Surrogate-model predictions

compound  theory  remark  interface separation energy [J/m^2]
ScS (100)/PdAs2 (100)  ML-predicted r2SCAN+rVV10  -  1.63
PaN (100)/YB2 (10-11)  ML-predicted r2SCAN+rVV10  -  1.84
P-31m Ta2N(0001) on I-42m Cu2CdSnTe4(001)  ML-predicted r2SCAN+rVV10  this method failed a lab check: work of separation  2.63
VRh3 (110)/Ti3SiC2 (0001)  ML-predicted r2SCAN+rVV10  -  5.48